Calculated results with some random noise added

| crystal | symmetry | system | theory | remark | result |
|---|---|---|---|---|---|
| BeO | P63mc | C_int, q = -2, wurtzite | approximate r2SCAN | - | migration energy (in all three dimensions) 2.02 eV |
| BAs | F-43m | Ti migration by the interstitial mechanism, zinc-blende, charge +1, unpaired electrons: 3 | approximate HSE06 | If the spin changes on the way, to 1 unpaired electrons, the barrier in r2SCAN could be as low as 2.75 eV; If the spin changes on the way, to 1 unpaired electrons, the barrier in HSE06 could be as low as 2.76 eV | rate-limiting migration barrier (in all three dimensions) 3.43 eV |
| GaN | P63mc | La(Ga) diffusing via V(Ga), q = -3, wurtzite | approximate HSE06 | - | long-range migration barrier (within the (0 0 1) plane) 2.48 eV |
| La2O3 | - | Co on interstitial sites with charge 0, hexagonal, unpaired electrons: 1 | approximate r2SCAN | - | hopping barrier for long-range diffusion (within the (0 0 1) plane) 0.64 eV |
| Ge | Fd-3m | Cl interstitial in charge state +1, diamond-cubic | approximate r2SCAN | - | kinetic barrier to long-range diffusion (in all three dimensions) 2.09 eV |
| GaP | - | N interstitial in charge state -1, zinc-blende | approximate HSE06 | - | energy barrier for diffusion (excluding formation) (in all three dimensions) 2.07 eV |
| Rh | Fm-3m | interstitial F atom, fcc | approximate r2SCAN | - | migration barrier (in all three dimensions) 1.36 eV |
| quartz-type GeO2 | - | B in interstitial configuration carrying total charge +1 | approximate HSE06 | - | migration enthalpy (in all three dimensions) 2.84 eV |